Formula & Space group & System & Method & Remark & Transition level above valence band (0/-1) [eV] \\
\hline
BaMg2As2 & No. 164 & Ba vacancy (V(Ba)) & ML-HSE06 hybrid DFT & further charges may be stable & 0.09 \\